Estimates only: a machine-learned model predicted what each named method would give, and no value below is a calculation or measurement. Some random noise has been added.

Result for the nearest-neighbour pair of interstitial Zn and Zn at an interstitial site in bulk 2H-MoS2, estimated HSE06 level, pair stabilization energy (energy saved by combining two neutral defects into a neutral complex): 0.56 eV.
Estimated HSE06 binding energy (neutral pair relative to its separate neutral parts, positive if bound) for a pair of adjacent defects in zinc-blende InP comprising the Au_i defect and the Co-on-In substitution: 0.9 eV.
For a system consisting of the nearest-neighbour configuration of the Re_Zn substitutional defect and a single Hf interstitial in InGaZnO4 (P2/m), the estimated HSE06 neutral complex binding energy is about 0.6 eV.
The table lists the estimated HSE06 pair binding energy for a single C interstitial and Co on the Ga sublattice side by side in In0.5Ga0.5As, with In and Ga in alternate (001) planes (the real alloy is mostly random) (remark: all defects neutral) as 2.0 eV.
This section concerns the nearest-neighbour configuration of one P atom in place of a host Se atom and the Se monovacancy in WSe2 (P63/mmc), whose defect-pair binding energy (all species neutral, positive for attraction) in estimated HSE06 is 0.4 eV.
For S at an interstitial site paired with one Cu atom in an interstitial position at nearest-neighbour distance in TiO2 (P42/mnm) (remark: all defects neutral), the binding energy expected from estimated HSE06 is about 1.8 eV.
Within the estimated HSE06 approximation, the defect-pair binding energy (all species neutral, positive for attraction) for the nearest-neighbour configuration of a single Fe interstitial and a vacant Al site in α-Al2O3 takes the value 10.88 eV.
Evaluating the complex binding energy (sum of the two neutral formation energies minus that of the neutral pair) for the nearest-neighbour configuration of the Sb_Te substitutional defect and W occupying one Cd site in zinc-blende CdTe with estimated HSE06 gives 1.7 eV.
